Mn₃Sn(PO₄)₆ [P1] by ML-r2SCAN+U => elastic tensor component C12 30 GPa